Estimated by a model fitted to DFT

formula	theory	remark	W_sep [J m-2]
Ni(001) on top of TiAl-terminated Ti3AlN(111) (antiperovskite structure)	estimated r²SCAN+rVV10	this method has passed no lab check, and failed one on pairs that react	5.14
Rh(111) on top of WO3(−101) (monoclinic tungsten trioxide structure)	estimated r²SCAN+rVV10	this method failed a lab check: a work of adhesion's change between two substrates	0.78
Ti(0001) on top of Sr-terminated SrMoO3(001) (cubic perovskite structure)	estimated r²SCAN+rVV10	this method has passed no lab check, and failed one on pairs that react	1.92
P6222 TaGe2(0001) on P-3m1 SrMg2Bi2(10-11)	estimated r²SCAN+rVV10	this method failed a lab check: work of separation	1.32
I4/m Ti4O5(001) on Fm-3m PbS(100)	estimated r²SCAN+rVV10	this method failed a lab check: work of separation	1.17
ScPd3(100) grown on ScPO4(110)	estimated r²SCAN+rVV10	this method failed a lab check: work of separation	1.22
BeAl2O4(100) grown on Pb2O3(10-1)	estimated r²SCAN+rVV10	-	1.81
TiB2(10-11) grown on InSe(0001) (P63/mmc)	estimated r²SCAN+rVV10	this method failed a lab check: work of separation	0.52
Cu3Au(111) grown on Pt3Te4(0001)	estimated r²SCAN+rVV10	-	1.31
Fm-3m Th(111) on I4/mmm MoSi2(001)	estimated r²SCAN+rVV10	-	3.44
TaB2(10-12) grown on ThNiSn(110)	estimated r²SCAN+rVV10	this method failed a lab check: work of separation	3.34
ZrSi2(021) grown on rock-salt NbN(100)	estimated r²SCAN+rVV10	-	1.89
Fm-3m YP(100) on Fm-3m Co2MnSi(110)	estimated r²SCAN+rVV10	-	1.95
ScB2(11-20) grown on TiSi2(010) (Cmcm)	estimated r²SCAN+rVV10	-	3.46
P-3m1 Ti2O(0001) on Pm-3m LaSn3(111)	estimated r²SCAN+rVV10	-	2.84
P63/mmc Cd(10-10) on Fm-3m ZrC(100)	estimated r²SCAN+rVV10	-	1.59